According to ML-r2SCAN meta-GGA, the (110) surface plane of ZrCo$_{4}$Zn intermetallic (F$\bar{4}$3m) has an E$_{surf}$ of 2.2 J m-2.

According to ML-r2SCAN meta-GGA, HgLaO$_{2}$Cl(100) surface (P2$_{1}$/m) has an E$_{surf}$ of 0.4 J m-2.

According to ML-r2SCAN meta-GGA, the (105) surface plane of Cu$_{5}$Ag$_{2}$ intermetallic (I4/mmm) has an E$_{surf}$ of 1.3 J m-2.

According to ML-r²SCAN+rVV10, the (001) surface of La4CoPt3 (Pm) has an E$_{surf}$ of 1.0 J m-2.

According to ML-r2SCAN meta-GGA, the (010) surface of FeAl2 (Pnma) has an E$_{surf}$ of 1.7 J m-2.

According to ML-r2SCAN meta-GGA, the (100) surface plane of Ba$_{2}$Al$_{5}$Zn$_{3}$ intermetallic (Fd$\bar{3}$m) has an E$_{surf}$ of 0.8 J m-2.

At the ML-r2SCAN meta-GGA level, the (010) surface plane of Pt$_{3}$Zn$_{2}$Ga intermetallic (Cmmm) shows an E$_{surf}$ of 1.4 J m-2.

According to ML-r²SCAN+rVV10, the (310) surface plane of SrTl$_{2}$Te$_{4}$ (strontium thallium telluride) (P4/nbm) has an E$_{surf}$ of 0.4 J m-2.

According to ML-r2SCAN meta-GGA, the (10$\bar{1}$) surface plane of NaBa$_{2}$ReN$_{4}$ (sodium barium rhenium nitride) (P2$_{1}$/m) has an E$_{surf}$ of 0.6 J m-2.

At the ML-r2SCAN meta-GGA level, MgAg$_{2}$SiSe$_{3}$Te(10$\bar{1}$) surface (Pc) shows an E$_{surf}$ of 0.3 J m-2.

According to ML-r2SCAN meta-GGA, the (01-12) surface of K4Sc3BiS8 (R-3m) has an E$_{surf}$ of 0.4 J m-2.

According to ML-r2SCAN meta-GGA, the (111) surface of Sr2Y3Ga3O11 (Ia-3) has an E$_{surf}$ of 1.2 J m-2.

At the ML-r²SCAN+rVV10 level, the (013) surface plane of Al$_{2}$Ti$_{2}$O$_{7}$ (aluminum titanium oxide) (Amm2) shows an E$_{surf}$ of 1.3 J m-2.

According to ML-r²SCAN+rVV10, PaAsO$_{5}$(110) surface (Pbcm) has an E$_{surf}$ of 0.9 J m-2.

According to ML-r²SCAN+rVV10, Ti$_{3}$Hf$_{9}$SiN$_{8}$(102) surface (P4/mmm) has an E$_{surf}$ of 2.3 J m-2.

At the ML-r2SCAN meta-GGA level, the (331) surface of Ta2WTc (Fm-3m) shows an E$_{surf}$ of 3.4 J m-2.

According to ML-r2SCAN meta-GGA, CaB$_{2}$TeO$_{6}$(012) surface (P1) has an E$_{surf}$ of 0.6 J m-2.

At the ML-r²SCAN+rVV10 level, the (302) surface of RaBaSrPbTe4 (Pmma) shows an E$_{surf}$ of 0.4 J m-2.

According to ML-r2SCAN meta-GGA, the (101) surface of V11Al4 (P42/mnm) has an E$_{surf}$ of 2.4 J m-2.

At the ML-r2SCAN meta-GGA level, the (100) surface of VPd (Pm-3m) shows an E$_{surf}$ of 2.1 J m-2.

At the ML-r2SCAN meta-GGA level, the (10-10) surface of Cr2BeC (P63/mmc) shows an E$_{surf}$ of 2.3 J m-2.

At the ML-r²SCAN+rVV10 level, Gd$_{4}$Ag$_{5}$Se$_{4}$S$_{5}$(110) surface (I4/mmm) shows an E$_{surf}$ of 0.7 J m-2.

According to ML-r2SCAN meta-GGA, the (102) surface plane of FeCoPt$_{4}$ intermetallic (P4/nmm) has an E$_{surf}$ of 2.0 J m-2.

At the ML-r²SCAN+rVV10 level, the (110) surface plane of RbGaSe$_{2}$ (rubidium gallium selenide) (C2/c) shows an E$_{surf}$ of 0.3 J m-2.

According to ML-r2SCAN meta-GGA, the (001) surface of Mg6AgSn5 (Cmmm) has an E$_{surf}$ of 0.5 J m-2.

According to ML-r²SCAN+rVV10, the (01-13) surface of In4Sb3Te (P3m1) has an E$_{surf}$ of 0.5 J m-2.

At the ML-r²SCAN+rVV10 level, Li$_{8}$O$_{13}$S$_{3}$(111) surface (Fm$\bar{3}$c) shows an E$_{surf}$ of 0.5 J m-2.

According to ML-r2SCAN meta-GGA, CuGePSe(010) surface (Pca2$_{1}$) has an E$_{surf}$ of 0.3 J m-2.

According to ML-r2SCAN meta-GGA, the (021) surface plane of CeRe$_{4}$Al$_{2}$ intermetallic (Cmmm) has an E$_{surf}$ of 2.4 J m-2.

At the ML-r2SCAN meta-GGA level, the (0001) surface plane of HfPaO (hafnium protactinium oxide) (P3m1) shows an E$_{surf}$ of 1.5 J m-2.

According to ML-r2SCAN meta-GGA, the (103) surface plane of SrCdF$_{4}$ (strontium cadmium fluoride) (I4$_{1}$/a) has an E$_{surf}$ of 0.6 J m-2.

At the ML-r²SCAN+U+rVV10 level, the (001) surface plane of MoAl$_{2}$O$_{6}$ (molybdenum aluminum oxide) (P2$_{1}$) shows an E$_{surf}$ of 1.3 J m-2.